We used a machine-learned model to estimate what the named method would give for every value below; these are not calculations or measurements. Some random noise has been added.

In the case of the silver-scandium pair (Agᵢ–Sc(Si)) in zinc-blende SiGe (alloy with ordered site occupancy), the binding energy (positive if they attract) (between neutral defects) from ML-predicted HSE06 is 1.71 eV.
[ML-predicted HSE06] The Eb (isolated defects minus complex) for neutral defects for a complex of Ni on the Si site and Hf on the Si site in zinc-blende SiGe (alloy in an ordered configuration) is 0.7 eV.
System: interstitial Ru attached to a complex of one vacancy and four Sn on adjoining lattice sites in diamond cubic Si (Fd-3m); functional: ML-predicted HSE06; sequential binding energy (energy with which the preformed neutral cluster holds one further neutral interstitial): about 1.67 eV.
ML-predicted HSE06 puts the binding energy Eb for neutral pair from neutral constituents (positive means attraction) for Li on Si's site next to interstitial Au in zinc-blende SiGe (F-43m, an ordered alloy) at 3.47 eV.
As for the F_i defect trapped by a vacant site bordered by three Te in substitutional positions in α-germanium, the attachment energy (one extra neutral interstitial joining a neutral cluster, positive if bound) with ML-predicted HSE06 comes out at about 1.78 eV.
For a magnesium–tantalum defect pair (Mg<sub>Ge</sub>–Ta<sub>i</sub>) in diamond-cubic Ge, ML-predicted HSE06 gives the binding energy E<sub>b</sub> (neutral defects, positive = bound) as 2.2 eV.
Next is a vacancy with two Mg and one C on neighbouring lattice sites in diamond cubic Si (Fd-3m), where ML-predicted HSE06 puts the overall cluster binding energy (all species neutral, positive when more stable than the fully separated parts) at about 4.62 eV.
In the case of the Mn–N complex (Mn_Si–N_i) in Si-I, the association energy for neutral defects (isolated defects minus complex) from ML-predicted HSE06 is 2.1 eV.
If ML-predicted HSE06 is used for a complex of one vacancy and two Mg and one Zn on adjoining lattice sites in diamond-cubic Ge (Fd-3m) (remark: all defects neutral), the resulting cumulative binding energy is 3.5 eV.
Based on ML-predicted HSE06, the pairing energy for neutral pair from neutral constituents (> 0 is attractive) for Zn on Ge's site next to Zr on Si's site in zinc-blende SiGe (F-43m, an ordered alloy) is estimated at about 1.20 eV.
Question: For the dopant-decorated vacancy Sb3V in Ge after capturing one Pt atom in an interstitial position, what is the trap binding energy (last interstitial only, all species neutral, positive if trapped) in ML-predicted HSE06? Answer: 2.5 eV.
If you need the binding energy (positive if they attract) (between neutral defects) for the F-Br pair (FSi–BrSi) in diamond cubic Si, ML-predicted HSE06 gives 3.0 eV.
For the binding energy of the added interstitial of the complex formed when interstitial Hf joins the vacancy-dopant cluster GaV in diamond cubic Si (Fd-3m) (remark: all defects neutral), ML-predicted HSE06 yields 3.0 eV.
The ML-predicted HSE06 functional places the binding energy (positive if they attract) (between neutral defects) for Na replacing Si neighboring Sb replacing Ge in zinc-blende SiGe (ordered alloy) at 1.6 eV.
With exchange and correlation described by ML-predicted HSE06, the neutral-interstitial binding energy for diamond cubic Si (Fd3̄m, No. 227) containing an extra Al atom between lattice sites attached to the dopant-decorated vacancy C3V is 6.3 eV.
For interstitial Cu next to interstitial S in zinc-blende SiGe (F-43m, an ordered alloy), the binding energy (positive if they attract) (between neutral defects) at the ML-predicted HSE06 level of theory is about 0.86 eV.
In ML-predicted HSE06, the E<sub>bind</sub> (positive = bound) for neutral pair from neutral constituents associated with the Li interstitial neighboring the S interstitial in Si is 0.5 eV.
For N on Si's site next to interstitial Na in zinc-blende SiGe (F-43m, an ordered alloy), the binding energy of the complex (positive = bound) for neutral pair from neutral constituents at the ML-predicted HSE06 level of theory is about 1.3 eV.
